Formula; Symmetry; Method; R2SCAN gap with the coupling [eV]
C11H16O2S5; P2_1; ML-r²SCAN+SOC; 2.35
Sc2S3; P2_1/m; ML-r²SCAN+SOC; 1.57
CsK3BeAsBr9; P-1; ML-r²SCAN+SOC; 3.18
Rb2SrMgCr2O9; P2/m; ML-r²SCAN+SOC; 3.07
CaAs2TeS8; R-3; ML-r²SCAN+SOC; 1.18
SrCu2GeS4; I222; ML-r²SCAN+SOC; 0.76
ScInGa2O6; R3; ML-r²SCAN+SOC; 3.43
Rb3Br2Cl; R3m; ML-r²SCAN+SOC; 4.84